The following values are all machine-learning estimates of the named functional's results, rather than calculations or measurements. Some random noise has been added.

The predicted interfacial work of separation (both surfaces relaxed, impurity retained by the one that binds it more strongly) for Pt (001)/Si2N2O (110) with 2.0 atoms/nm² of phosphorus between film and substrate (remark: not checked against measurements), using surrogate r²SCAN, is 1.54 J m⁻².
For the relaxed work of separation (cost per unit area of detaching the film, with the impurity on the more favourable face) for a layer of Pd (001) on a substrate of corundum-structured Al2O3 (11-20) with 11.2 atoms of chlorine per square nanometre sandwiched between them (remark: this method failed a lab check: a work of adhesion's change between two substrates), the surrogate r2SCAN+rVV10 value is 0.7 J m⁻².
Turning to a layer of Rh (111) on a substrate of Li2CO3 (001) with hydrogen at a dose of 6.1e14 cm^-2 sandwiched between them (remark: not checked against measurements), the surrogate r²SCAN relaxed separation energy per unit area amounts to about 0.31 J m⁻².
The surrogate r2SCAN+rVV10 functional places the separation energy per unit area (after relaxation, impurity kept on the side that minimizes the energy) for an overlayer of TiAl (101) on ZrO2-ended BaZrO3 (001) with 0.79 ML of sulfur at the buried interface (remark: this method failed a lab check: a work of adhesion's change between two substrates) at 0.54 J m⁻².
Next is the In (101)-on-Hf-ended SrHfO3 (101) interface carrying a sheet density of 1.4e15 hydrogen atoms per cm² (remark: this method failed a lab check: a work of adhesion's change between two substrates), where surrogate r2SCAN+rVV10 puts the relaxed interfacial work of separation at 0.5 J m⁻².
For a system consisting of an overlayer of AgMg (110) on MoB2 (10-14) with an amount of hydrogen equivalent to 1/3 ML at the buried interface (remark: not checked against measurements), the surrogate r²SCAN impurity-modified work of separation is 1.71 J m⁻².
Density functional theory with surrogate r2SCAN+rVV10 puts the impurity-modified work of separation for an interface holding 0.67 ML of phosphorus between Tl (0001) and BaWO4 (001) (remark: this method failed a lab check: a work of adhesion's change between two substrates) at 0.4 J m⁻².
What does surrogate r²SCAN give for the interfacial work of separation of B-ended ZrB2 (0001) covered first with aluminum impurities at 8.1e14 cm⁻² and then with NiAl (110) (remark: not checked against measurements)? about 2.4 J m⁻².
For reference, the surrogate r2SCAN+rVV10 relaxed adhesion energy (work per area to split the interface, minimized over which surface keeps the impurity) for an interface holding 1.7 boron atoms per square nanometre between Ca (001) and WC-ended W2C (110) (remark: this method has passed no lab check, and failed one on pairs that react) is 2.57 J m⁻².
The work of adhesion (energy per area to part the interface into relaxed surfaces, leaving the impurity where the energy is lower) that surrogate r²SCAN assigns to the TiN (001)/rock salt-structured TaN (001) interface after the addition of oxygen at a dose of 6.5e14 cm^-2 (remark: not checked against measurements) is about 1.18 J m⁻².
Going by surrogate r2SCAN+rVV10, the impurity-modified work of separation for the interface between Zn (0001) and HfSi (111) containing chlorine at a coverage of 1/3 ML (remark: this method has passed no lab check, and failed one on pairs that react) should be 0.4 J m⁻².
The surrogate r²SCAN value of the work of separation (relaxed separated slabs minus the joined interface, per unit area, with the impurity on its preferred side) for an interface holding 8.6e14 atoms/cm² of nitrogen between Ni (001) and N-ended ε-TaN-structured TaN (11-21) (remark: not checked against measurements) is about 2.2 J m⁻².
Result for Ag (111) in contact with Ni2B (112) across an interface containing 2.8 atoms/nm² of zirconium (remark: this method has passed no lab check, and failed one on pairs that react), surrogate r2SCAN+rVV10 level, work of separation (relaxed separated slabs minus the joined interface, per unit area, with the impurity on its preferred side): 2.5 J m⁻².
Evaluating the separation energy per unit area (after relaxation, impurity kept on the side that minimizes the energy) for Al (001)/LaScO3 (100) with 4.4e14 atoms/cm² of phosphorus between film and substrate (remark: this method failed a lab check: a work of adhesion's change between two substrates) with surrogate r2SCAN+rVV10 gives about 1.46 J m⁻².
